# Neural-network predictions for possibly hypothetical materials (not first-principles results)

Formula  Space group  Case  Theory  Remark  Result
Al6CrO12  R-3  -  ML-GW (G0W0@r²SCAN)  -  estimated band gap 2.26 eV
GeIr2O5  P1  (01-1) surface  ML-r²SCAN  -  surface energy 1.31 J/m2
Te  Im-3m  single gallium impurity atom  ML-r²SCAN  -  heat of solution from its element -0.48 eV
ZrS<sub>2</sub>  P6<sub>3</sub>/mmc  point defect La<sub>S</sub>  ML-r²SCAN+rVV10 with HSE06 band edges  further charges may be stable  transition level above valence band (+1/0) 1.51 eV
amorphous SiO<sub>2</sub>/HfO<sub>2</sub> gate stack with 75% Th–25% Ga oxide dipole layer  -  -  ML-r²SCAN  a learned potential made the glass; this method failed a lab check; the HfO2 is largely crystalline  threshold shift -0.291 V
(010) TiCa<sub>2</sub>SrO<sub>5</sub> surface  Fmm2  -  ML-r²SCAN+U+rVV10  -  ionization energy 4.76 eV
PdRb<sub>2</sub>Br<sub>4</sub>  P4/mmm  -  ML-r²SCAN and r²SCAN+rVV10  -  static permittivity 4.61
Pm-3m ScPt(110)/P6<sub>3</sub>mc CdS(10-10)  -  -  ML-r²SCAN+rVV10 with HSE06 band edges  this method failed a lab check  electron barrier 0.07 eV
LiAl<sub>2</sub>CuSi<sub>3</sub>Pt<sub>2</sub>Rh<sub>2</sub>  R-3  -  ML-GGA-PBEsol  -  shear modulus 60 GPa
(110) SnSc<sub>4</sub>Li<sub>5</sub>As<sub>5</sub> surface  C2/c  -  ML-r²SCAN+rVV10  -  work function 3.34 eV
ZnAlAsS  R3m  -  ML-r²SCAN  -  static permittivity 9.8
Ag2BeGeSe4  I-4  N on Se's site  ML-r²SCAN with HSE06 band edges  further charges may be stable  transition level above valence band (0/-1) 0.11 eV
(102) Ti<sub>2</sub>Sc<sub>2</sub>N<sub>3</sub> surface  I4/mmm  -  ML-r²SCAN  -  surface energy 1.68 J/m2
Cu(001) in contact with matlockite-type LaOCl(001)  -  -  ML-r²SCAN+rVV10 with HSE06 band edges  -  electron barrier 1.57 eV
1L-antimonene supported on MoSi<sub>2</sub>(110)  -  -  ML-r²SCAN+rVV10 with HSE06 band edges  this method failed a lab check  electron barrier 0.72 eV
AgMg(110) on Nb2O5(111) (B-type pentoxide structure)  -  -  ML-r²SCAN+rVV10  this method failed a lab check  work of separation 1.23 J/m²
crystalline Bi3TiN4 on amorphous ZrO2 with 4.5 O/nm² between them  -  -  ML-r²SCAN  a learned potential made the glass  unrelaxed work of separation 3.21 J/m²
Hf(0001) on CuAlO2(01−12) (delafossite structure)  -  -  ML-r²SCAN+rVV10 with HSE06 band edges  -  electron barrier 1.59 eV
In<sub>0.0625</sub>Al<sub>0.9375</sub>As<sub>0.3125</sub>P<sub>0.6875</sub>/In<sub>0.0625</sub>Ga<sub>0.9375</sub>As<sub>0.5</sub>P<sub>0.5</sub>, strained to GaP (001)  -  -  ML-HSE06 with spin–orbit coupling  this method failed a lab check  hole barrier from the first layer into the second -0.67 eV
Ni2MnSi  Pmc21  (100) surface  ML-RPBE  -  adsorption energy of H by RPBE -0.47 eV
amorphous Hf48Mo37Si15 oxide  -  -  ML-r²SCAN  a learned potential made the glass  static dielectric constant 12.7
Zr3O4  I-4m2  -  ML-r²SCAN  -  bulk modulus 217 GPa
WBi<sub>2</sub>Ag<sub>2</sub>O<sub>7</sub>  Cc  -  ML-HSE  -  estimated band gap 2.90 eV
RbBaAs  P4/nmm  -  ML-r²SCAN+rVV10  -  hole mass 1.06 m_e